compound & space group & functional & K$_0$ [GPa] \\
\hline
cubic MnCoPtGa & F$\bar{4}$3m & ML-r2SCAN & 186 \\
orthorhombic BaHgS$_2$ & Pnma & ML-r2SCAN+rVV10 & 37.1 \\
tetragonal BeF$_2$ & I4$_1$/acd & ML-r2SCAN+rVV10 & 27.8 \\
rhombohedral TiZr$_2$N$_3$ & R32 & ML-r2SCAN & 267 \\
tetragonal TiPd$_5$Sb & P4/mmm & ML-r2SCAN & 157 \\
AlVO4 & I41/a & ML-r2SCAN+D4 & 183 \\
Hf3Ti2Zn3 & Immm & ML-PBEsol & 122 \\
triclinic Bi$_2$IrCrO$_6$ & P1 & ML-r2SCAN+U & 121 \\
BaCaMnGe4Au3 & P-4m2 & ML-r2SCAN & 72 \\
HgZrAs2O6 & Cm & ML-r2SCAN & 41.3 \\
hexagonal Ta$_{16}$InC$_8$Te$_7$ & P$\bar{6}$m2 & ML-r2SCAN & 96 \\
cubic PrAuSn & F$\bar{4}$3m & ML-r2SCAN & 79 \\
rhombohedral CuBe$_3$ & R3m & ML-r2SCAN & 142 \\
La2Y4CoIrPd3 & C2/c & ML-r2SCAN & 72 \\
trigonal Mo₈TcS₁₅ & P3m1 & ML-r2SCAN+rVV10 & 62 \\
tetragonal TcZnSn$_4$ & I4/mcm & ML-r2SCAN & 89 \\